Learned estimates of DFT results for real and hypothetical materials (not simulated directly):

With ML-DFT (r2SCAN), we obtain for W with K in solid solution (600 K) a grain-boundary segregation free energy ΔG_seg of -2.7 eV.